Estimated by a model fitted to DFT

With ML-predicted HSE06, we obtain for a nearest-neighbor pair of Cl on the O site and Be substituting for In in bixbyite In2O3 a reaction energy gain for Be_In(-1) + Cl_O(+1) → Be_In–Cl_O(0) of 1.37 eV.
Calculations on a nearest-neighbor pair of a Re_Hf substitution and a Lu atom occupying a Hf site in baddeleyite-type HfO2 with ML-estimated HSE06 yield a defect-pair binding energy for Lu_Hf(-1) + Re_Hf(+3) → Lu_Hf–Re_Hf(+2) of 0.74 eV.
With estimated HSE06, we obtain for a nearest-neighbor pair of S replacing a Si atom and Au in place of one Si atom in 4H-SiC (P63mc) a binding energy at E_F = mid-gap of 1.86 eV.
With ML-HSE06, we obtain for Se substituting for O next to an extra, interstitial Na atom in α-quartz SiO2 a binding energy of the pair in charge state -1 of 1.22 eV.
Calculations on interstitial Cl next to interstitial Ni in wurtzite GaN with ML-estimated HSE06 yield a binding energy associated with Cl_i(0) + Ni_i(0) → Cl_i–Ni_i(0) of 0.62 eV.
Calculations on Sn replacing a Ga atom beside Na at a Ga site in β-Ga2O3 with ML-HSE06 yield a neutral binding energy of 3.57 eV.
Calculations on the Li_Al-Be_i complex in sapphire (Al2O3) with ML-estimated HSE06 yield a binding energy (positive if they attract) (Li_Al(-2) + Be_i(0) → Li_Al–Be_i(-2)) of 0.35 eV.
Calculations on a H interstitial beside Sc replacing a Si atom in beta-Si3N4 with ML-estimated HSE06 yield a charge-neutral pair binding energy of 4.68 eV.
Calculations on a nearest-neighbor pair of Nb on the W site and substitutional Fe on the W sublattice in bulk 2H-WSe2 with estimated HSE06 yield a stabilization energy of the pair in Fe_W(0) + Nb_W(-1) → Fe_W–Nb_W(-1) of -0.07 eV.
With estimated HSE06, we obtain for the P_Si-Fe_i complex in silicon a binding energy (Fermi level at the conduction band's bottom) of 0.01 eV.
With ML-predicted HSE06, we obtain for gallium in place of one nitrogen atom beside substitutional arsenic on the nitrogen sublattice in bulk hexagonal BN a fixed-charge binding energy (q = -2) of 0.57 eV.